Estimates, from a fitted model

Columns: ML-estimated Vickers hardness [GPa]; ML-estimated energy of formation [eV per atom]
Si1.93Ni0.9568Pt0.0832: 10.4 -0.32
intermetallic Gd2Al0.92Sn0.08Co: 3.51 -0.39
intermetallic EuFe3: 3.37 0.02
intermetallic Pb0.67Sn0.33: 0.458 -0.02
SrCrTe3Cu: 1.94 -0.80
TaCaVHfTiC5: 21.6 -0.70
intermetallic V0.9Ca0.1: 4.43 0.04
europium oxide EuO6: 2.70 -1.11
ytterbium magnesium silver germanide Yb2Mg2Ag2Ge3: 3.96 -0.49
intermetallic Ni0.9723Mn0.0277: 1.30 -0.02
Mg0.9Co0.1GeN2Yb0.02O0.03: 13.3 -0.74
Hf3Cd3N: 5.8 -0.64
B5Sr2BrO9: 4.95 -2.87
Cr7Si3: 15.2 -0.29
hexagonal O4.944As1.1296P1.6944Al0.232 (P6_3/mcm, #193): 4.68 -2.06
intermetallic Mg(AlSn)2: 2.17 -0.11